According to an ML model of the study of adsorption in HSE06+D4 (starting from r2SCAN's structures), the (001) PbIn3ScMg2Ho surface in Amm2, no. 38 has an adsorption energy of O by HSE06+D4 of -1.36 eV. At the ML-RPBE level, the (201) surface of Na3Cd2RhO6 in C2/m shows an adsorption energy of OOH by RPBE of 3.73 eV. According to ML-RPBE, the (010) surface of Hf2As3In in Cm has an adsorption energy of CH3 by RPBE of 0.29 eV. According to ML-r2SCAN, the (111) Pt3DyB surface in Pm-3m, no. 221 has an adsorption energy of CO by r2SCAN of -1.48 eV.